The (30-1) surface of CrCoO4 (P21/c) (from the bulk band edges) was studied in ML-hybrid DFT (HSE06), where its E<sub>vac</sub> − E<sub>VBM</sub> equals 8.19 eV. Within ML-hybrid DFT (HSE06), a boron-on-oxygen antisite (B<sub>O</sub>) in triclinic C<sub>13</sub>H<sub>19</sub>BO<sub>3</sub> (P-1) (remark: further charges may be stable) is found to have a charge-state transition level (-/0) referenced to the VBM of 3.36 eV. a monoclinic Mg<sub>3</sub>Al<sub>8</sub>(001) slab (C2/m) was studied in ML-DFT (r2SCAN), where its surface energy σ equals 0.82 J/m2. Within an ML model of the study of adsorption in HSE06+D4 (starting from r2SCAN's structures), a monoclinic Eu<sub>4</sub>Y<sub>2</sub>TaNbO<sub>12</sub>(001) slab (P2/m) is found to have a F adsorption energy (HSE06+D4) of -2.19 eV. rhombohedral GST124(0001) on a tetragonal CaGeN<sub>2</sub>(100) substrate was studied in ML-r2SCAN+rVV10 with HSE06 band edges, where its VBO (GeSb<sub>2</sub>Te<sub>4</sub> − CaGeN<sub>2</sub>) equals 1.53 eV. Within ML-hybrid DFT (HSE06), a substitutional potassium impurity at the barium site (K<sub>Ba</sub>) in rhombohedral Ba<sub>8</sub>SrSb<sub>6</sub> (R-3) (remark: further charges may be stable) is found to have a charge-state transition level (-/0) referenced to the VBM of 0.02 eV. Within ML-r2SCAN with HSE06 band edges, VCoSi on In2AsP(110) (remark: this method failed a lab check) is found to have a barrier height Φ<sub>Bn</sub> of -0.13 eV. Within ML-DFT (r2SCAN), a pair of Ga_Sc and Sc_Ga antisite defects in monoclinic ScGa<sub>7</sub>N<sub>8</sub> (Cm) (charge: 0) is found to have a site-exchange energy for two neighboring atoms of -0.50 eV. glassy Si-Ti-O-N (cation ratio Si:Ti = 95:5, N/(N+O) = 0.09) was studied in ML-DFT (r2SCAN) (remark: a learned potential made the glass), where its estimated bandgap energy with band tails included equals 2.88 eV. Within ML-r2SCAN, quasi-harmonic to first order, Be27Hg9B4AsN3O36 (P-1) is found to have a r2SCAN-calculated average linear thermal expansivity at T = 300 K of 4.4 10⁻⁶/K. Within ML-DFT (r2SCAN), Li2NdMgGeS6 (C2) is found to have an isotropic average of the lattice thermal conductivity tensor at 300 K without isotopic disorder (phonon Boltzmann equation, r2SCAN meta-GGA) of 1.53 W/m·K. bilayer LuOI was studied in ML-r2SCAN+rVV10 (remark: this method failed a lab check), where its separation energy per unit area equals 0.265 J/m2. Within ML-DFT (r2SCAN), the (111) surface of Ta6GaSb (Pm-3) is found to have a workfunction of 3.89 eV. Within ML-DFT (r2SCAN), amorphous Zr81Y11Al8 oxide (remark: a learned potential made the glass) is found to have a static dielectric constant ε<sub>0</sub> of 22.4. Within ML-r2SCAN+rVV10 with HSE06 band edges, orthorhombic La<sub>4</sub>O<sub>4</sub>Se<sub>3</sub>(100) on an orthorhombic calcium chloride (010) substrate is found to have a VBO (La<sub>4</sub>O<sub>4</sub>Se<sub>3</sub> − CaCl<sub>2</sub>) of 2.59 eV. Hf<sub>5</sub>Si<sub>3</sub> in contact with silicon(111), with Sr segregation was studied in ML-r2SCAN with HSE06 band edges (remark: this method failed a lab check), where its barrier height Φ<sub>Bn</sub> equals 0.40 eV. The (110) surface of Ba3BiP (Pm-3m) was studied in ML-r2SCAN+rVV10, where its E<sub>vac</sub> − E<sub>VBM</sub> equals 2.00 eV. Within ML-DFT (r2SCAN), TbPdGe2 (Immm) (remark: 4f levels left out) is found to have an estimated band gap of 0.00 eV. monoclinic ScGeIF<sub>5</sub> (Cm) was studied in ML-r2SCAN+rVV10, where its K<sub>0</sub> equals 25.2 GPa. tetragonal silver aluminum telluride (103) with a cubic tantalum carbide (100) overlayer was studied in ML-r2SCAN+rVV10 (remark: this method failed a lab check), where its work of separation per unit area equals 0.85 J/m2. orthorhombic Ba<sub>4</sub>Sr<sub>4</sub>Li<sub>8</sub>CaP<sub>10</sub> (Immm) was studied in ML-r2SCAN, without spin-orbit coupling, over all directions, where its m<sub>e</sub>* equals 0.68 mₑ. Within ML-r2SCAN with hybrid band edges, a-Al<sub>0.8</sub>Zr<sub>0.2</sub>O<sub>1.6</sub> deposited on single-layer tungsten diselenide (remark: a learned potential made the glass; this method failed a lab check) is found to have a CBO (Al<sub>0.8</sub>Zr<sub>0.2</sub>O<sub>1.6</sub> − WSe<sub>2</sub>) of 1.47 eV. Within ML-r2SCAN+rVV10, orthorhombic RbKH<sub>2</sub>Cl<sub>4</sub> (I222) is found to have a hole effective mass m<sub>h</sub>* of 3.5 mₑ. Within ML-HSE06 on a learned potential's paths, migration of the lithium interstitial in tetragonal Li<sub>12</sub>MgVSe<sub>8</sub> (P-42m) (ion charge: 3, path: the easiest) is found to have an activation barrier for hopping of 0.47 eV.